Q: What does ML-DFT (r2SCAN) give for orthorhombic Al3Ga6ReOs2 (space group Cmme)?
A: The bulk modulus is 167 GPa.